Properties predicted by machine learning for possibly hypothetical materials (not simulated directly):

Formula & Symmetry & Functional & Electron polaron mass [mₑ] \\
\hline
Ag$_2$GeTeSe$_2$ & No. 63 & ML-r2SCAN+rVV10 and r2SCAN & 0.105 \\
InGa3S5 & P21 & ML-r2SCAN+rVV10 and r2SCAN & 1.29 \\
LiPaGeS$_4$ & No. 74 & ML-r²SCAN & 4.2 \\
BaEr$_2$CdSi$_4$O$_{13}$ & No. 2 & ML-r²SCAN & 0.84 \\
ScGaS$_3$ & No. 11 & ML-r2SCAN+rVV10 and r2SCAN & 1.68 \\
RuP$_2$ & No. 58 & ML-r²SCAN & 0.79 \\
GeS & R3m & ML-r2SCAN+rVV10 and r2SCAN & 0.250 \\
Mg$_2$YSbO$_6$ & No. 148 & ML-r²SCAN & 0.68 \\